Machine-learning estimates, not calculations

With estimated r²SCAN+rVV10, we obtain for Cu (111) bonded to LiYF4 (112) (scheelite type) (remark: this method failed a lab check: a work of adhesion's change between two substrates) a W_sep of 0.4 J m⁻². Calculations on a Hf3AlN (001)/NbP (103) junction with estimated r²SCAN+rVV10 yield a W_sep of 3.4 J m⁻². With estimated r²SCAN+rVV10, we obtain for an YGe3 (001)/NiTe2 (0001) junction a W_sep of 1 J m⁻². Calculations on an Yb (100)/AlB2 (10-12) junction with estimated r²SCAN+rVV10 yield a W_sep of 2.5 J m⁻². Calculations on a NdSe2 (100)/LaN (100) junction with estimated r²SCAN+rVV10 yield a W_sep of 0.8 J m⁻². Calculations on I4/mmm HfH2(112) on Fm-3m ScSb(100) with estimated r²SCAN+rVV10 yield a W_sep of 1.7 J m⁻². Calculations on an IrO2 (100)/Na (100) junction with estimated r²SCAN+rVV10 yield a W_sep of 2.5 J m⁻². With estimated r²SCAN+rVV10, we obtain for P63/mmc Tc(0001) on Pnma IrSi(011) a W_sep of 3.9 J m⁻². Calculations on a Pt2Si (112)/Ta2AlC (0001) junction with estimated r²SCAN+rVV10 yield a W_sep of 4.7 J m⁻². With estimated r²SCAN+rVV10, we obtain for a PdSb2 (111)/Zr3Al3C5 (0001) junction a W_sep of 2.6 J m⁻². With estimated r²SCAN+rVV10, we obtain for an YN (100)/Rh2O3 (010) junction a W_sep of 1.6 J m⁻². Calculations on a V3Ge (110)/YOF (0001) junction with estimated r²SCAN+rVV10 (remark: this method failed a lab check: work of separation) yield a W_sep of 1 J m⁻². With estimated r²SCAN+rVV10, we obtain for I4/mmm Ba2ZnN2(101) on Fm-3m SrF2(111) a W_sep of 0.3 J m⁻². Calculations on Ga (010) bonded to WO2 (100) (tugarinovite type) with estimated r²SCAN+rVV10 (remark: this method has passed no lab check, and failed one on pairs that react) yield a W_sep of 1.5 J m⁻². Calculations on a CaS (100)/rhombohedral CuAlO2 (01-12) junction with estimated r²SCAN+rVV10 yield a W_sep of 0.6 J m⁻². With estimated r²SCAN+rVV10, we obtain for Ti (0001) bonded to CaTiO3 (001) (orthorhombic perovskite type) (remark: this method failed a lab check: a work of adhesion's change between two substrates) a W_sep of 2.8 J m⁻². Calculations on Fm-3m Co2MnSn(110) on Cmcm ScGe2(010) with estimated r²SCAN+rVV10 yield a W_sep of 2.8 J m⁻². Calculations on Pnma TiSi(110) on Cmc21 K2Se3(010) with estimated r²SCAN+rVV10 (remark: this method failed a lab check: work of separation) yield a W_sep of 2 J m⁻². Calculations on a Na2PtO2 (001)/Li2Te (110) junction with estimated r²SCAN+rVV10 yield a W_sep of 0.9 J m⁻². Calculations on a Ta5N6 (10-10)/Cu2ZnSnS4 (100) junction with estimated r²SCAN+rVV10 (remark: this method failed a lab check: work of separation) yield a W_sep of 2.3 J m⁻². Calculations on a MgAu (110)/Mo5Si3 (110) junction with estimated r²SCAN+rVV10 yield a W_sep of 2.6 J m⁻². Calculations on I4/mcm CoSn2(101) on C2/m CuAl(10-1) with estimated r²SCAN+rVV10 yield a W_sep of 1.9 J m⁻². Calculations on a Co2AlSi2 (0001)/KBr (100) junction with estimated r²SCAN+rVV10 (remark: this method failed a lab check: work of separation) yield a W_sep of 0.4 J m⁻². With estimated r²SCAN+rVV10, we obtain for a WC (11-20)/LaOCl (001) junction (remark: this method failed a lab check: work of separation) a W_sep of 0.6 J m⁻².